Estimates, from a fitted model

Yes — the room-temperature ML-estimated Debye temperature of Pt0.62Rh0.38 is 310 K.
Worth remembering: Sc3Zn5Cr2Ga3O20 has an ML-estimated Debye temperature of 510 K.